ML estimates for possibly hypothetical materials (not first-principles results)

I2SbS2 in C2/m, (100) surface, from the bulk band edges / ML-hybrid DFT (HSE06) / VBM depth below vacuum 5.94 eV
magnesium gallium selenide in #166, neutral vacancy on the selenium sublattice, Se-rich conditions / ML-r2SCAN+rVV10 / formation enthalpy 1.98 eV
Ca$_{20}$BiAs$_{3}$S$_{16}$ in #187 / ML-r2SCAN+rVV10 (remark: without LO-TO splitting) / top zone-centre optical mode 330 cm⁻¹
Ba$_{2}$Sn$_{4}$Bi$_{5}$ in #12 / ML-r2SCAN+rVV10 / modulus of rigidity 11.1 GPa
NiPdO$_{3}$ in #65 / ML-DFT (r2SCAN) / heat of formation -0.77 eV per atom
ScIn5GaAl5SeS17 in P1 / ML-hybrid DFT (HSE06) / predicted band gap 3.17 eV
Pd$_{2}$MnAl in #225, (110) surface plane / ML-DFT (r2SCAN) / E$_{vac}$ − E$_{F}$ 4.55 eV
Ti18Al3Ge12Rh2O15 in P63/mmc, (10-13) surface / ML-DFT (r2SCAN) / E$_{vac}$ − E$_{F}$ 4.04 eV
magnesium gallate in #10 / ML-r2SCAN+rVV10 / heat of formation -2.38 eV per atom
monolayer ZrSe2 on TiTe2 / ML-r2SCAN+rVV10 with HSE06 band edges (remark: this method failed a lab check) / n-type Schottky barrier height 0.26 eV
C$_{5}$H$_{5}$BrN$_{2}$ in #14, (21$\bar{2}$) surface plane, from the bulk band edges / ML-DFT (r2SCAN) / VBM depth below vacuum 6.00 eV
ML MoSi$_{2}$N$_{4}$/TaC(100) interface / ML-r2SCAN+rVV10 with HSE06 band edges (remark: this method failed a lab check) / n-type Schottky barrier height 0.01 eV